Rough figures, taken from calculations and perturbed at random

With approximate HSE06, we obtain for the 1NN complex of a single Mo vacancy with Ta at a site normally held by Mo in 2H-MoS2 (P63/mmc) a binding energy (positive if they attract) (between neutral defects) of 0.48 eV.

Calculations on the nearest-neighbour pair of Y on the Hf sublattice and La on the Zr sublattice in HfZrO4 (Pc) (an ordered alloy) with approximate HSE06 (remark: the host may rearrange around La_Zr–Y_Hf(+1)) yield a depth of the +1/0 level below the CBM of 5.28 eV.

Calculations on a complex of Zn on the Al sublattice and substitutional Mg on the Al site at nearest-neighbour separation in wurtzite AlN with approximate HSE06 yield a stabilization energy of the pair in Mg_Al(0) + Zn_Al(+1) → Mg_Al–Zn_Al(+1) of 0.52 eV.

Calculations on the first-neighbour pair formed by substitutional O on the P site and a single N atom replacing P in zinc-blende GaP with approximate HSE06 yield an energy gain upon N_P(0) + O_P(-1) → N_P–O_P(-1) of 0.1 eV.

Calculations on Pt in interstitial configuration in charge state 0 in wurtzite BeO with approximate r2SCAN yield a migration enthalpy (within the (0 0 1) plane) of 1.67 eV.

With approximate HSE06, we obtain for Mg on In's site next to Mo on In's site in bixbyite In2O3 (Ia-3) a binding energy (positive if they attract) (Mg_In(-1) + Mo_In(+2) → Mg_In–Mo_In(+1)) of 1.13 eV.

With approximate HSE06, we obtain for scandium on the silicon site beside sulfur on the carbon site in 4H-SiC (P63mc) a pair binding energy (S_C(+2) + Sc_Si(-1) → S_C–Sc_Si(+1)) of 1.47 eV.

With approximate HSE06, we obtain for the Ga_Si-Te_Si complex in silicon a neutral complex dissociation energy of 2.32 eV.